LaPO₄ [Cmcm], vacancy-mediated lanthanum self-diffusion, ion charge: 3, path: the easiest
functional: ML-r2SCAN on a learned potential's paths
migration barrier: 2.77 eV

MgSO₃ [Pnma], vacancy-mediated magnesium self-diffusion, ion charge: 2, path: the easiest
functional: ML-HSE06 on a learned potential's paths
migration barrier: 1.86 eV

Ti₂GaO [P6₃/mmc], vacancy-mediated titanium self-diffusion, path: the easiest
functional: ML-r2SCAN on a learned potential's paths
migration barrier: 2.23 eV

Mg₂Ti₃O₈ [P4₃32], vacancy-mediated oxygen self-diffusion, ion charge: -2, path: the easiest
functional: ML-r2SCAN on a learned potential's paths
migration barrier: 0.86 eV

Mg₇Ga₁₅Ge₁₀N₃₃ [I4̄2m], interstitial magnesium (Mgᵢ) diffusion, ion charge: 2, path: the easiest
functional: ML-r2SCAN on a learned potential's paths
migration barrier: 1.70 eV

Ba2Ni2Al [C2/c], Ba migration by the vacancy mechanism, path: the easiest
functional: ML-r2SCAN on a learned potential's paths
migration barrier: 0.39 eV

LiHgZn₃InS₆ [P1], interstitial sulfur (Sᵢ) diffusion, path: the easiest
functional: ML-r2SCAN on a learned potential's paths
migration barrier: 0.57 eV

V2AlN [P63/mmc], Al migration by the interstitial mechanism, path: the easiest
functional: ML-r2SCAN on a learned potential's paths
migration barrier: 0.30 eV

SrCuSbOSe₂ [P2₁/m], vacancy-mediated copper self-diffusion, ion charge: 1, path: the easiest
functional: ML-HSE06 on a learned potential's paths
migration barrier: 0.30 eV

Zr₈GeSi₇ [P1̄], vacancy-mediated silicon self-diffusion, path: the easiest
functional: ML-r2SCAN on a learned potential's paths
migration barrier: 1.14 eV

h-YInO₃, vacancy-mediated yttrium self-diffusion, ion charge: 3, path: the easiest
functional: ML-HSE06 on a learned potential's paths
migration barrier: 2.82 eV

Ra₂Ca₃O₉ [P2₁], vacancy-mediated radium self-diffusion, ion charge: 2, path: the easiest
functional: ML-HSE06 on a learned potential's paths
migration barrier: 1.30 eV

MgSiO₃ [R3̄], vacancy-mediated magnesium self-diffusion, ion charge: 2, path: the easiest
functional: ML-HSE06 on a learned potential's paths
migration barrier: 1.17 eV

LiHfHgF₇ [P1̄], interstitial fluorine (Fᵢ) diffusion, ion charge: -1, path: the easiest
functional: ML-HSE06 on a learned potential's paths
migration barrier: 0.40 eV

BaDyCuTe₃ [Cmcm], interstitial copper (Cuᵢ) diffusion, ion charge: 1, path: the easiest
functional: ML-HSE06 on a learned potential's paths
migration barrier: 0.73 eV

CrSi11O25 [C2], O migration by the vacancy mechanism, charge: -2, path: the easiest
functional: ML-r2SCAN on a learned potential's paths
migration barrier: 1.27 eV

NbON [P1], vacancy-mediated niobium self-diffusion, ion charge: 2, path: the easiest
functional: ML-HSE06 on a learned potential's paths
migration barrier: 2.48 eV

Ca6Pt2Li [Immm], Ca migration by the vacancy mechanism, path: the easiest
functional: ML-r2SCAN on a learned potential's paths
migration barrier: 0.48 eV

HfZr₃Fe₆Al₂ [Cm], vacancy-mediated zirconium self-diffusion, path: the easiest
functional: ML-r2SCAN on a learned potential's paths
migration barrier: 1.39 eV

Mn₂BiIrPd₁₀Au [I4̄m2], vacancy-mediated palladium self-diffusion, path: the easiest
functional: ML-r2SCAN on a learned potential's paths
migration barrier: 1.02 eV

CdSiAs₂ [Pna2₁], interstitial cadmium (Cdᵢ) diffusion, ion charge: 3, path: the easiest
functional: ML-HSE06 on a learned potential's paths
migration barrier: 0.22 eV

Th₃MnAl₃Ge₃Rh₂ [Cmcm], interstitial thorium (Thᵢ) diffusion, path: the easiest
functional: ML-r2SCAN on a learned potential's paths
migration barrier: 1.25 eV

Ac₂Si₂O₇ [Fd3̄m], vacancy-mediated actinium self-diffusion, ion charge: 3, path: the easiest
functional: ML-HSE06 on a learned potential's paths
migration barrier: 2.31 eV

MgTe [I4/m], interstitial magnesium (Mgᵢ) diffusion, ion charge: 2, path: the easiest
functional: ML-HSE06 on a learned potential's paths
migration barrier: 0.50 eV

InP [F-43m], P migration by the interstitial mechanism, path: the easiest
functional: ML-r2SCAN+rVV10 on a learned potential's paths
migration barrier: 0.74 eV

MgInGaO₄ [R3m], interstitial magnesium (Mgᵢ) diffusion, ion charge: 2, path: the easiest
functional: ML-r2SCAN on a learned potential's paths
migration barrier: 0.97 eV

MgTiO₃ [R3̄], vacancy-mediated magnesium self-diffusion, ion charge: 2, path: the easiest
functional: ML-r2SCAN on a learned potential's paths
migration barrier: 1.21 eV

C₁₇H₁₆O₃S [P1̄], vacancy-mediated oxygen self-diffusion, ion charge: -2, path: the easiest
functional: ML-r2SCAN on a learned potential's paths
migration barrier: 1.09 eV

AuAl₂ [Fm3̄m], vacancy-mediated aluminum self-diffusion, path: the easiest
functional: ML-r2SCAN on a learned potential's paths
migration barrier: 1.17 eV

GeSb4Se7 [P-3m1], Ge migration by the vacancy mechanism, charge: 2, path: the easiest
functional: ML-HSE06 on a learned potential's paths
migration barrier: 1.33 eV

Sr₃Sn₂O₇ [Cmcm], interstitial strontium (Srᵢ) diffusion, ion charge: 2, path: the easiest
functional: ML-HSE06 on a learned potential's paths
migration barrier: 1.13 eV